Machine-learning estimates, not calculations

Q: What does surrogate r2SCAN+rVV10 give for I4/mcm CuAl2(101) on P4/mbm V3B2(110)?
A: The work of interfacial separation is 4.04 J/m².

Q: What does surrogate r2SCAN+rVV10 give for the TaIrTe₄(001)/RbNdS₂(0001) interface (remark: this method failed a lab check: work of separation)?
A: The work of interfacial separation is 0.26 J/m².

Task: estimate the surrogate r2SCAN+rVV10 result for the FeRh(100)/TaO₂(110) interface.
Answer: work of interfacial separation 2.55 J/m²

Q: What does surrogate r2SCAN+rVV10 give for Fm-3m Pt(110) on Cmcm CrB(111)?
A: The work of interfacial separation is 4.36 J/m².

Task: estimate the surrogate r2SCAN+rVV10 result for the FeAl₆(001)/Nb₃Te(111) interface.
Answer: work of interfacial separation 3.85 J/m²

Task: estimate the surrogate r2SCAN+rVV10 result for the Co₂Al₉(101)/Pb(111) interface.
Answer: work of interfacial separation 1.74 J/m²

Q: What does surrogate r2SCAN+rVV10 give for the HfH₂(101)/K₂MgH₄(001) interface (remark: this method failed a lab check: work of separation)?
A: The work of interfacial separation is 0.58 J/m².

Q: What does surrogate r2SCAN+rVV10 give for the PtCoO₂(0001)/NiAl(110) interface?
A: The work of interfacial separation is 5.59 J/m².

Task: estimate the surrogate r2SCAN+rVV10 result for Cmcm Fe3Al2Si4(010) on Pm-3m LaPb3(100).
Answer: work of interfacial separation 2.04 J/m²

Q: What does surrogate r2SCAN+rVV10 give for the monoclinic MoTe₂(001)/ZrS(001) interface?
A: The work of interfacial separation is 0.46 J/m².

Task: estimate the surrogate r2SCAN+rVV10 result for Pm-3m BaNbO3(100) on P6222 TaGe2(10-10).
Answer: work of interfacial separation 2.04 J/m²

Task: estimate the surrogate r2SCAN+rVV10 result for the Yb(100)/β-Co(100) interface.
Answer: work of interfacial separation 2.45 J/m²

Q: What does surrogate r2SCAN+rVV10 give for C2/m Nb6C5(11-1) on Fm-3m Ir(111)?
A: The work of interfacial separation is 4.16 J/m².

Q: What does surrogate r2SCAN+rVV10 give for the BaMg₂Bi₂(0001)/BeO(11-20) interface?
A: The work of interfacial separation is 0.47 J/m².

Q: What does surrogate r2SCAN+rVV10 give for the RhTe(10-10)/TiSe(10-10) interface?
A: The work of interfacial separation is 0.46 J/m².

Task: estimate the surrogate r2SCAN+rVV10 result for P6/mmm AlB2(10-11) on Fddd TiSi2(001).
Answer: work of interfacial separation 2.6 J/m²

Q: What does surrogate r2SCAN+rVV10 give for the Zr(10-10)/VP(10-10) interface?
A: The work of interfacial separation is 3.76 J/m².

Q: What does surrogate r2SCAN+rVV10 give for the Li₂AgSb(100)/CdTe(100) interface?
A: The work of interfacial separation is 1.18 J/m².

Q: What does surrogate r2SCAN+rVV10 give for P63/mmc C(0001) on Fm-3m BaTe(100) (remark: this method failed a lab check: work of separation)?
A: The work of interfacial separation is 0.26 J/m².

Task: estimate the surrogate r2SCAN+rVV10 result for Fd-3m YNi2(111) on Pnma Cr3C(010).
Answer: work of interfacial separation 4.13 J/m²

Task: estimate the surrogate r2SCAN+rVV10 result for the hexagonal NbN(10-10)/SrSe(100) interface (remark: this method failed a lab check: work of separation).
Answer: work of interfacial separation 0.69 J/m²

Q: What does surrogate r2SCAN+rVV10 give for the body-centered cubic W(110)/PmPo(100) interface?
A: The work of interfacial separation is 2.33 J/m².

Q: What does surrogate r2SCAN+rVV10 give for the CuAl(001)/AuSn₄(001) interface?
A: The work of interfacial separation is 1.86 J/m².

Task: estimate the surrogate r2SCAN+rVV10 result for the AuSn(10-10)/Nb₂Se(001) interface.
Answer: work of interfacial separation 1.01 J/m²